{"compound": "amorphous Sb45Ag5Te50", "method": "ML-r²SCAN+rVV10", "remark": "a learned potential made the glass", "material density [g/cm^3]": 6.04}
{"compound": "amorphous Fe55Ta37Bi8 oxide", "method": "ML-r²SCAN+rVV10", "remark": "a learned potential made the glass", "material density [g/cm^3]": 6.84}
{"compound": "amorphous Si56B33Al11 oxynitride with 13% N", "method": "ML-r²SCAN+rVV10", "remark": "a learned potential made the glass", "material density [g/cm^3]": 2.21}
{"compound": "non-crystalline Ta–La–Te–O (20.4 at.% Ta, 5.9 at.% La, 4.6 at.% Te and 69.1 at.% O)", "method": "ML-r²SCAN+rVV10", "remark": "a learned potential made the glass", "material density [g/cm^3]": 7.11}
{"compound": "non-crystalline Zr–O–N (39.3 at.% Zr, 24.9 at.% O and 35.8 at.% N)", "method": "ML-r²SCAN+rVV10", "remark": "a learned potential made the glass", "material density [g/cm^3]": 5.58}
{"compound": "non-crystalline Si–Y–Ti–O (21.5 at.% Si, 11.3 at.% Y, 2.5 at.% Ti and 64.8 at.% O)", "method": "ML-r²SCAN+rVV10", "remark": "a learned potential made the glass", "material density [g/cm^3]": 3.43}
{"compound": "amorphous Al50Si36P14 oxide", "method": "ML-r²SCAN+rVV10", "remark": "a learned potential made the glass", "material density [g/cm^3]": 2.55}
{"compound": "non-crystalline Si–Ba–Y–B–O–N (27 at.% Si, 6.2 at.% Ba, 2.7 at.% Y, 2.7 at.% B, 47.9 at.% O and 13.5 at.% N)", "method": "ML-r²SCAN+rVV10", "remark": "a learned potential made the glass", "material density [g/cm^3]": 3.28}
{"compound": "non-crystalline Te–Ba–Hf–O (26.6 at.% Te, 7.9 at.% Ba, 1.4 at.% Hf and 64 at.% O)", "method": "ML-r²SCAN+rVV10", "remark": "a learned potential made the glass", "material density [g/cm^3]": 5.54}
{"compound": "non-crystalline Si–K–Na–O (22.5 at.% Si, 11 at.% K, 10.6 at.% Na and 55.8 at.% O)", "method": "ML-r²SCAN+rVV10", "remark": "a learned potential made the glass", "material density [g/cm^3]": 2.34}
{"compound": "amorphous Si59Al34B7 oxynitride with 50% N", "method": "ML-r²SCAN+rVV10", "remark": "a learned potential made the glass", "material density [g/cm^3]": 2.85}
{"compound": "non-crystalline Si–B–O–N (20.8 at.% Si, 18.4 at.% B, 43.7 at.% O and 17 at.% N)", "method": "ML-r²SCAN+rVV10", "remark": "a learned potential made the glass", "material density [g/cm^3]": 2.18}
{"compound": "non-crystalline Ta–Al–Ba–O (17.7 at.% Ta, 10.6 at.% Al, 5.8 at.% Ba and 65.9 at.% O)", "method": "ML-r²SCAN+rVV10", "remark": "a learned potential made the glass", "material density [g/cm^3]": 6.29}
{"compound": "non-crystalline GeSiPSe (atomic ratio Ge:Si:P:Se = 48:6:12:34)", "method": "ML-r²SCAN+rVV10", "remark": "a learned potential made the glass", "material density [g/cm^3]": 4.51}
{"compound": "non-crystalline GeTeSeS (atomic ratio Ge:Te:Se:S = 35:11:47:7)", "method": "ML-r²SCAN+rVV10", "remark": "a learned potential made the glass", "material density [g/cm^3]": 4.35}
{"compound": "amorphous Fe70P14B11Ni5", "method": "ML-r2SCAN", "remark": "a learned potential made the glass", "material density [g/cm^3]": 7.14}
{"compound": "non-crystalline Hf–La–Al–Nb–O (13.8 at.% Hf, 10.5 at.% La, 9.8 at.% Al, 2.2 at.% Nb and 63.6 at.% O)", "method": "ML-r²SCAN+rVV10", "remark": "a learned potential made the glass", "material density [g/cm^3]": 6.73}
{"compound": "non-crystalline Hf–Zr–Al–O–N (17.9 at.% Hf, 9.9 at.% Zr, 8.8 at.% Al, 52.6 at.% O and 10.8 at.% N)", "method": "ML-r²SCAN+rVV10", "remark": "a learned potential made the glass", "material density [g/cm^3]": 7.31}
{"compound": "non-crystalline GeTeS (atomic ratio Ge:Te:S = 23:36:41)", "method": "ML-r²SCAN+rVV10", "remark": "a learned potential made the glass", "material density [g/cm^3]": 4.03}
{"compound": "a-FeLi (atomic ratio Fe:Li = 73:27)", "method": "ML-r2SCAN", "remark": "a learned potential made the glass", "material density [g/cm^3]": 5.64}
{"compound": "non-crystalline Ti–Ba–Ge–Ta–O (22.1 at.% Ti, 7.8 at.% Ba, 3.9 at.% Ge, 1.8 at.% Ta and 64.3 at.% O)", "method": "ML-r²SCAN+rVV10", "remark": "a learned potential made the glass", "material density [g/cm^3]": 4.60}
{"compound": "non-crystalline Si–B–O–N (30.1 at.% Si, 11.1 at.% B, 22.9 at.% O and 35.9 at.% N)", "method": "ML-r²SCAN+rVV10", "remark": "a learned potential made the glass", "material density [g/cm^3]": 2.60}
{"compound": "non-crystalline Te–Ta–Si–Al–O (13.7 at.% Te, 8.1 at.% Ta, 7.5 at.% Si, 3.3 at.% Al and 67.5 at.% O)", "method": "ML-r²SCAN+rVV10", "remark": "a learned potential made the glass", "material density [g/cm^3]": 5.16}
{"compound": "non-crystalline Nb–Te–O (23.8 at.% Nb, 5.6 at.% Te and 70.6 at.% O)", "method": "ML-r²SCAN+rVV10", "remark": "a learned potential made the glass", "material density [g/cm^3]": 4.46}
{"compound": "non-crystalline La–Ti–O (26.4 at.% La, 11.3 at.% Ti and 62.3 at.% O)", "method": "ML-r²SCAN+rVV10", "remark": "a learned potential made the glass", "material density [g/cm^3]": 5.71}
{"compound": "a-WHf (atomic ratio W:Hf = 66:34)", "method": "ML-r2SCAN", "remark": "a learned potential made the glass", "material density [g/cm^3]": 16.21}
{"compound": "non-crystalline AgGeSbSe (atomic ratio Ag:Ge:Sb:Se = 28:6:5:61)", "method": "ML-r²SCAN+rVV10", "remark": "a learned potential made the glass", "material density [g/cm^3]": 6.03}
{"compound": "non-crystalline Al–Ba–Si–O (20.5 at.% Al, 12.7 at.% Ba, 7.8 at.% Si and 59 at.% O)", "method": "ML-r²SCAN+rVV10", "remark": "a learned potential made the glass", "material density [g/cm^3]": 3.77}
{"compound": "non-crystalline ZrSiB (atomic ratio Zr:Si:B = 18:59:23)", "method": "ML-r2SCAN", "remark": "a learned potential made the glass", "material density [g/cm^3]": 4.61}
{"compound": "a-CoNbW (atomic ratio Co:Nb:W = 58:27:15)", "method": "ML-r2SCAN", "remark": "a learned potential made the glass", "material density [g/cm^3]": 10.79}
{"compound": "non-crystalline Zr–Hf–O–N (19.8 at.% Zr, 14.3 at.% Hf, 61.3 at.% O and 4.6 at.% N)", "method": "ML-r²SCAN+rVV10", "remark": "a learned potential made the glass", "material density [g/cm^3]": 7.25}
{"compound": "amorphous Sb29Ge31Se40", "method": "ML-r²SCAN+rVV10", "remark": "a learned potential made the glass", "material density [g/cm^3]": 5.20}